Surrogate-model predictions

ML-predicted HSE06 gives the Cu_i–Be_i center in monoclinic HfO2 a binding energy (positive if they attract) (between neutral defects) of 0.61 eV.
ML-predicted HSE06 gives the F_O–As_Al center in alpha-Al2O3 [R-3c, No. 167] a binding energy (positive if they attract) (between neutral defects) of 3.09 eV.